Machine-learning estimates, not calculations

compound & method & remark & work of separation [J/m²] \\
\hline
cubic LaCd(111)/hexagonal Ru(10$\bar{1}$1) & ML-r2SCAN+rVV10 & - & 3.39 \\
P2/c ScNbO4(110) on Fd-3m Ca2Nb2O7(110) & ML-r2SCAN+rVV10 & - & 1.13 \\
hexagonal V$_2$AlC(10$\bar{1}$0)/tetragonal ZrO$_2$(100) & ML-r2SCAN+rVV10 & this method failed a lab check: work of separation & 1.11 \\
Pm-3m ThRh3(100) on Cmcm AgCuS(001) & ML-r2SCAN+rVV10 & this method failed a lab check: work of separation & 3.2 \\
Pm-3m PrHg(110) on Fd-3m Si(110) & ML-r2SCAN+rVV10 & this method failed a lab check: work of separation & 2.45 \\
cubic Co$_2$MnSi(111)/tetragonal ThOS(001) & ML-r2SCAN+rVV10 & this method failed a lab check: work of separation & 1.71 \\
P4/nmm LaSF(001) on Pnnm RuP2(101) & ML-r2SCAN+rVV10 & - & 1.29 \\
orthorhombic Ta$_5$B$_6$(010)/orthorhombic PdGe(101) & ML-r2SCAN+rVV10 & - & 3.22 \\
hexagonal Pd$_2$Ge(11$\bar{2}$1)/tetragonal CoF$_2$(101) & ML-r2SCAN+rVV10 & this method failed a lab check: work of separation & 0.76 \\
P63/mmc TiSe(10-10) on F-43m YPtSb(110) & ML-r2SCAN+rVV10 & this method failed a lab check: work of separation & 1.57 \\
Im-3m Mo(100) on P-3m1 ZrS2(0001) & ML-r2SCAN+rVV10 & this method failed a lab check: work of separation & 2.42 \\
cubic TaIr$_3$(110)/orthorhombic RuB$_2$(001) & ML-r2SCAN+rVV10 & - & 4.54 \\
trigonal Ge$_2$As$_2$Te$_5$(0001)/tetragonal KN$_3$(100) & ML-r2SCAN+rVV10 & - & 0.24 \\
Fm-3m YSe(100) on Pm-3m ScPt3(110) & ML-r2SCAN+rVV10 & - & 3.01 \\
cubic ZrRh$_3$(100)/orthorhombic PtGe$_2$(101) & ML-r2SCAN+rVV10 & - & 3.81 \\
cubic V(110)/hexagonal Mg(10$\bar{1}$1) & ML-r2SCAN+rVV10 & - & 2.63 \\
trigonal SrMg$_2$N$_2$(10$\bar{1}$1)/trigonal BaMg$_2$As$_2$(10$\bar{1}$1) & ML-r2SCAN+rVV10 & - & 0.91 \\
orthorhombic Ag$_2$GeO$_3$(001)/hexagonal PrBr$_3$(11$\bar{2}$0) & ML-r2SCAN+rVV10 & - & 0.7 \\
orthorhombic HfSi(001)/cubic LaCd(110) & ML-r2SCAN+rVV10 & - & 2.16 \\
P42/mnm IrO2(100) on Cmc21 Bi2GeO5(100) & ML-r2SCAN+rVV10 & this method failed a lab check: work of separation & 2.69 \\
cubic ZrRu(110)/trigonal BaMg$_2$Sb$_2$(10$\bar{1}$1) & ML-r2SCAN+rVV10 & this method failed a lab check: work of separation & 1.61 \\
TiSi$_2$(021) (Cmcm)/cubic Ni(111) & ML-r2SCAN+rVV10 & - & 3.85 \\
cubic Ta(110)/orthorhombic Ba$_2$ZnBi$_2$(011) & ML-r2SCAN+rVV10 & this method failed a lab check: work of separation & 2.03 \\
cubic KCl(100)/orthorhombic SrCaSn(100) & ML-r2SCAN+rVV10 & - & 0.37 \\